## K4TbSm3Te8 [P63/mmc]
ML-r²SCAN+rVV10 results
effective hole mass along the crystallographic c axis: 3 m0

## Sr3ThS7 [Imm2]
ML-r²SCAN+rVV10 results
effective hole mass along the crystallographic c axis: 5 m0

## La₄PtO₇ [C2/m, monoclinic]
ML-r2SCAN meta-GGA results
effective hole mass along the crystallographic c axis: 4 m0

## BeTeB2O7 [Pbcm]
ML-r2SCAN meta-GGA results
effective hole mass along the crystallographic c axis: 4 m0

## MnSi(LaS₃)₂ [R-3m, rhombohedral]
ML-r²SCAN+U results
effective hole mass along the crystallographic c axis: 2.1 m0

## Nb₂Ag₃SbO₉ [Pbcm, orthorhombic]
ML-r2SCAN meta-GGA results
effective hole mass along the crystallographic c axis: 7 m0

## Sr₂PbCeO₆ [R-3, rhombohedral]
ML-r2SCAN meta-GGA results
effective hole mass along the crystallographic c axis: 1.7 m0

## Mn2InTaO6 [R3]
ML-r2SCAN meta-GGA results
effective hole mass along the crystallographic c axis: 5 m0

## Sr₂H₃I [P-3m1, trigonal]
ML-r2SCAN meta-GGA results
effective hole mass along the crystallographic c axis: 2.1 m0

## Mg₅HgGePb₅Br₂₄ [P-1, triclinic]
ML-r²SCAN+rVV10 results
effective hole mass along the crystallographic c axis: 4 m0

## Mg₂BrClF₂ [P2₁, monoclinic]
ML-r2SCAN meta-GGA results
effective hole mass along the crystallographic c axis: 7 m0

## GaBrO₃ [P3₁, trigonal]
ML-r2SCAN meta-GGA results
effective hole mass along the crystallographic c axis: 3 m0